Machine-learning estimates, not calculations

R-3m RbDyS2(10-11) on Fm-3m KF(100) by estimated r2SCAN+rVV10 → W_sep 0.3 J/m²
orthorhombic LaRh (001) grown on hexagonal La (0001) by estimated r2SCAN+rVV10 → W_sep 2.1 J/m²
cubic Mo (110) grown on cubic La (111) by estimated r2SCAN+rVV10 → W_sep 3.1 J/m²
P6/mmm ScB2(0001) on Fd-3m HfW2(111) by estimated r2SCAN+rVV10 → W_sep 8.6 J/m²
cubic VTc (111) grown on tetragonal Sn (110) by estimated r2SCAN+rVV10 → W_sep 3.5 J/m²
I41md NbP(001) on Pnma NaMgF3(101) by estimated r2SCAN+rVV10 (remark: this method failed a lab check: work of separation) → W_sep 0.9 J/m²
rhombohedral As (0001) grown on cubic Fe (100) by estimated r2SCAN+rVV10 → W_sep 2.1 J/m²
Pm-3m TmMg(110) on I4/mcm Mo2B(001) by estimated r2SCAN+rVV10 → W_sep 3.5 J/m²